MnPbO3 (R-3)
functional: ML-r2SCANh
static dielectric constant κ: 19.5

amorphous Al2O3 with a largely disordered CrSr metal gate, interfacial oxygen 7 nm⁻²
functional: ML-r2SCAN
remark: a learned potential made the glass; this method failed a lab check
effective work function (EWF): 3.19 eV

Rh2P on O-terminated diamond(111)
functional: ML-r2SCAN
interfacial energy: -2.64 J m-2

amorphous Si0.3Al0.28Zr0.23B0.19O1.77
functional: ML-r2SCAN+rVV10
remark: a learned potential made the glass
density: 3.18 g/cm³